Machine-learning estimates for real and hypothetical materials (not simulated directly).

Crystal & Symmetry & System & Theory & Result \\
\hline
Ba2HoCu3O6 & P4/mmm & - & ML-DFT-r2SCAN & electron effective mass 1.00 electron masses \\
K5Cs2O2Br3 & No. 139 & - & ML-r2SCAN+rVV10 & electron effective mass 0.41 electron masses \\
SnSr3S4 & No. 217 & (100) surface & ML-DFT-r2SCAN & ionization energy 4.17 eV \\
trigonal CuScS2(11-20)/monoclinic niobium pentoxide (100) & - & - & ML-r2SCAN+rVV10 with HSE06 band edges & valence offset (film less substrate) 3.39 eV \\